# Machine-learning estimates for materials that may not exist (not calculations)

According to ML-r2SCAN with HSE06 band edges, an O-for-N substitution (ON) in BaHfN₂ (P4/nmm, No. 129) (optimal growth conditions for forming the defect) (remark: further charges may be stable) has a formation energy with Fermi level in mid gap of -0.7 eV.

At the ML-r2SCAN+rVV10 with HSE06 band edges level, cubic C(111) covered by trigonal La₂O₂S(0001) shows a valence offset (film less substrate) of -0.7 eV.

At the ML-r2SCAN+rVV10 level, Sc(BH₃)Cl₃ (P1̄, No. 2) shows a mean electron mass of 5 m_e.

According to ML-r2SCAN+rVV10, CuTlZrS3 (Cmcm) has a bulk modulus of 49 GPa.

At the ML-r2SCAN+D4 level, Ag₃CuS₂ (P1, No. 1) shows an energy of formation of -0.1 eV/atom.

At the ML-r²SCAN level, CaAl₄NiBi₂O₁₀F₂ (Cc, No. 9) shows a shear modulus of 70 GPa.

According to ML-r²SCAN, CsLaMg₄FeIr (Pmmm, No. 47) has a plasma frequency of 2.5 eV.

At the ML-r2SCAN with hybrid band edges level, Si₀.₆Nb₀.₄O₂.₂/AlGaAs₂ (remark: a learned potential made the glass; this method failed a lab check) shows an electron barrier of 0.4 eV.

At the ML-HSE level, a N-for-S substitution (NS) in AgIn₂AsS₂ (I4̄m2, No. 119) (remark: further charges may be stable) shows a transition level above valence band (0/-1) of 0.5 eV.

According to ML-r²SCAN, amorphous As87Sc9Al4 oxide (remark: a learned potential made the glass) has a predicted gap with tail states of 3.4 eV.

At the ML-r²SCAN level, Ni₅O₂(NO₄)₂ (P1̄, No. 2) shows a static permittivity of 8.

According to ML-r²SCAN, Y₇Sc₇Be₃Si₃ (I4/mmm, No. 139) has a phonon-limited resistivity at 300 K of 150 μΩ cm.

According to ML-r²SCAN, a neutral W vacancy defect (VW) in LiWO₄ (C2, No. 5) (W-rich conditions) has a defect formation energy of 12.8 eV.

According to ML-HSE06 + spin-orbit coupling, the junction between AlP and In₀.₁₂₅Ga₀.₈₇₅As₀.₂₅P₀.₇₅, strained to InP (001) (remark: this method failed a lab check) has an electron barrier from the first layer into the second of 0.2 eV.

At the ML-r2SCAN+rVV10 with HSE06 band edges level, CuZn(110) on top of rock salt-structured BaO(110) shows an electron barrier of 0.8 eV.

At the ML-r2SCAN+rVV10 level, AsF3 (Pna21) shows a bulk modulus of 13 GPa.

According to ML-r2SCAN+rVV10 with HSE06 band edges, Tl(0001) on Mg-ended KMgF3(001) (cubic perovskite structure) has an electron barrier of 4.1 eV.

According to ML-r2SCAN+rVV10, non-crystalline Si–Na–B–O (27.2 at.% Si, 5.5 at.% Na, 4 at.% B and 63.2 at.% O) (remark: a learned potential made the glass) has a Young's modulus of 54 GPa.

According to ML-r²SCAN, Sn in Cu at 800 K has a free energy of segregation to grain boundaries of -0.6 eV.

According to ML-r²SCAN, a TiIr/GaSb(110) Schottky junction has an interface energy of 0.7 J/m².

At the ML-r2SCAN+rVV10 with HSE06 band edges level, R-3m PdCoO2(0001) on P-1 HfZrO4(101) [baddeleyite (-101)] (remark: this method failed a lab check) shows an electron barrier of 1.9 eV.

According to ML-r2SCAN+D3, amorphous As5Si1S94 (remark: a learned potential made the glass) has a formation energy of 0.0 eV/atom.

According to an ML model of a dielectric-dependent hybrid + spin-orbit coupling, the junction between β-Al₀.₇₅In₀.₅Ga₀.₇₅O₃ and β-AlGaO₃, strained to β-In₀.₂₅Ga₁.₇₅O₃ (010) (remark: this method failed a lab check) has a hole barrier from the first layer into the second of 0.0 eV.

At the ML-r²SCAN level, the Zn₂Si(001) surface (Pnma, No. 62) shows a work function of 4.3 eV.

At the ML-HSE level, a Ge-for-As substitution (GeAs) in K₃BAs₂ (C2/c, No. 15) (remark: further charges may be stable) shows a transition level above valence band (0/-1) of 1.1 eV.

At the ML-r2SCAN+rVV10 with HSE06 band edges level, cubic SrO(100) covered by NaCl-type ThP(100) (remark: this method failed a lab check) shows an electron barrier of 0.8 eV.

At the ML-HSE level, Mo on the N site (MoN) in ScMoN₃ (P2₁/m, No. 11) (remark: further charges may be stable) shows a transition level above valence band (+1/0) of 2.0 eV.

According to ML-r2SCAN+rVV10, the orthorhombic CsCuO(010)/cubic Rb₂O(110) interface (remark: this method failed a lab check) has a work of separation of 0.4 J/m².

According to ML-GGA-PBEsol, the (11-21) surface of Nb3VFe7Ir14 (P6422) has a work function of 5.0 eV.

At the ML-r²SCAN level, La₃Sc₂Mg₃ (Immm, No. 71) shows a predicted band gap of 0.0 eV.

At the ML-r2SCAN+rVV10 level, amorphous Sb25Se53S22 (remark: a learned potential made the glass) shows a formation energy of -0.1 eV/atom.

According to an ML model of a dielectric-dependent hybrid + spin-orbit coupling, YScO3/Sr0.5Pb0.5TiO3 on SrHfO3(001) (remark: this method failed a lab check) has a hole barrier from the first layer into the second of -0.8 eV.